Estimates, from a fitted model

compound | ML-estimated formation energy [eV/atom]
Y5Al3 -0.46
Ca1 O6 Sr5 -3.1
Gd2Ru -0.29
Ga1 Mo1 Os2 -0.14
Mn1 Na2 Se3 -0.9
BiS0.13Se0.87I -0.36
Mg2Zr -0.08
Au1 Cu3 Se2 (I4132, #214) -0.17
Bi1 Cu3 (Fm-3m, #225) 0.07
NaScH2CO5 (Imma) -2.1
Ag2 O2 Sr1 -1.3
Ga1 H3 O3 -1.5
Cs1 Mn1 O2 -1.9
Cd2 Ce1 -0.35
Mn1 S3 Si1 (P-1, #2) -0.9
Ba3.2Ca0.8La2RuSbO12 -2.8
Ge3 Zn1 0.03
As2 H5 O9 Sc1 -1.7
Cr2 Er1 0.05
LiN6 0.29
O9 Sr4 Ta2 (P-3c1, #165) -3.3
Li3LaC3O9 -2.3
MnRu6O13 (R-3) -1.2
F1 O1 Tb1 -4.2